Values estimated by a neural network for real and hypothetical materials.

We ran ML-r2SCAN+rVV10 with HSE06 band edges on P2/c Lu2WO6(101) on Pm-3m Sr3BiN(100) and found that its E_v(Lu2WO6) - E_v(Sr3BiN) is -4.23 eV.

We ran ML-r2SCAN+rVV10 on the (110) surface of Cs6As6P11Ir8Pt3 [I-42d] and found that its work function Φ is 3.18 eV.